# Approximate values from a learned model for possibly hypothetical materials

ML-r2SCAN meta-GGA run on Mg2In2O5 in No. 46 finished: ε∞ (r2SCAN) = 3.76
ML-r2SCAN meta-GGA run on Wadsley–Roth Nb9O21(VO4) finished: ε∞ (r2SCAN) = 5.24
ML-HSE06 hybrid DFT run on CuTa2O6 (copper(II) tantalate) in No. 2 finished: electronic contribution to the dielectric constant = 4.23
ML-r2SCAN meta-GGA run on BaSr2TeWO7 in No. 3 finished: electronic contribution to the dielectric constant = 4.59
ML-r2SCAN meta-GGA run on Hg3Te2At2 in No. 5 finished: ε∞ (r2SCAN) = 9.2
ML-r2SCAN meta-GGA run on CuCd2AlSe4 in No. 121 finished: ε∞ (r2SCAN) = 6.94
ML-r2SCAN meta-GGA run on CdAlSbS in R3m finished: ε∞ (r2SCAN) = 7.71
ML-r2SCAN meta-GGA run on Hg3Te5P5Br2 in No. 4 finished: electronic contribution to the dielectric constant = 8.9